At the ML model of a dielectric-dependent hybrid + SOC level, an Ag0.5K0.5TaO3/LaY0.5Al0.5O3 heterostructure on K0.5Ag0.5NbO3(001) (remark: this method failed a lab check) shows a VBO (K0.5Ag0.5TaO3 − LaAl0.5Y0.5O3) of 0.27 eV.

According to ML-DFT (r2SCAN), the (120) surface of AlZnSnIrSbO8 in P212121 has an IP of 5.41 eV.